Learned estimates of DFT results for known or invented materials (not first-principles results)

1. Cs2RbV3H6S3O9 in P21/c: ML-DFT-r2SCAN electron polaron stabilization energy 249 meV
2. P2SiZn in #115: ML-DFT-r2SCAN electron polaron stabilization energy 7 meV
3. Mg3S4W in #215: ML-DFT-r2SCAN electron polaron stabilization energy 45 meV
4. Bi2HfS5 in #62: ML-DFT-r2SCAN electron polaron stabilization energy 35 meV
5. BaMgMoO5 in #2: ML-DFT-r2SCAN electron polaron stabilization energy 339 meV
6. Ba3Li5Ca2P5O20 in P21: ML-DFT-r2SCAN electron polaron stabilization energy 187 meV
7. B10O19SiZn2 in #8: ML-DFT-r2SCAN electron polaron stabilization energy 211 meV
8. Sr5Sb4O15 in P-3c1: ML-DFT-r2SCAN electron polaron stabilization energy 117 meV
9. CaCdO2 in #166: ML-DFT-r2SCAN electron polaron stabilization energy 86 meV
10. BiCuO3 in #62: ML-DFT-r2SCAN electron polaron stabilization energy 67 meV
11. BeF4H4LiSb in #33: ML-DFT-r2SCAN electron polaron stabilization energy 278 meV
12. C24H20Br2O6 in #2: ML-DFT-r2SCAN electron polaron stabilization energy 133 meV
13. BeH5K3 in #140: ML-DFT-r2SCAN electron polaron stabilization energy 246 meV
14. Ra2CaP2 in Cmc21: ML-r2SCAN+rVV10 and r2SCAN electron polaron stabilization energy 32 meV
15. La2Se4Sr in #122: ML-r2SCAN+rVV10 and r2SCAN electron polaron stabilization energy 35 meV
16. V2SnTeO6 in P21/c: ML-DFT-r2SCAN electron polaron stabilization energy 174 meV
17. Al3O7Ta in #2: ML-DFT-r2SCAN electron polaron stabilization energy 380 meV
18. 1:2 ordered perovskite Ba3O9Ta2Zn: ML-DFT-r2SCAN electron polaron stabilization energy 196 meV
19. InO5TiY in #8: ML-DFT-r2SCAN electron polaron stabilization energy 211 meV
20. AsF7Mg in #74: ML-DFT-r2SCAN electron polaron stabilization energy 260 meV
21. ordered Ba0.5Sr0.5B5O7F3 in #15: ML-DFT-r2SCAN electron polaron stabilization energy 203 meV
22. Li2S3Ta in #12: ML-DFT-r2SCAN electron polaron stabilization energy 78 meV
23. GaO7SbSm2 in #74: ML-DFT-r2SCAN electron polaron stabilization energy 113 meV
24. ordered Mg0.75Hg0.25S in #31: ML-DFT-r2SCAN electron polaron stabilization energy 42 meV
25. DyLa3Se16V4 in #58: ML-DFT-r2SCAN electron polaron stabilization energy 31 meV
26. Ba3NSb in #194: ML-r2SCAN+rVV10 and r2SCAN electron polaron stabilization energy 32 meV
27. BaF4H2 in #70: ML-DFT-r2SCAN electron polaron stabilization energy 258 meV
28. Al5CaF3O7 in #36: ML-DFT-r2SCAN electron polaron stabilization energy 194 meV
29. C30H34O8 in #5: ML-DFT-r2SCAN electron polaron stabilization energy 187 meV
30. As4BeCdGe2 in #82: ML-r2SCAN+rVV10 and r2SCAN electron polaron stabilization energy 1 meV
31. ordered Hg0.25Cd0.75Se in #82: ML-r2SCAN+rVV10 and r2SCAN electron polaron stabilization energy 5 meV
32. AsF7Zn in #74: ML-DFT-r2SCAN electron polaron stabilization energy 221 meV